Output of a DFT surrogate for materials that may not exist.

compound  symmetry  system  theory  solution enthalpy referenced to the pure solute element [eV]
indium metal  I4/mmm  dilute Sn dopant  ML-r2SCAN  0.4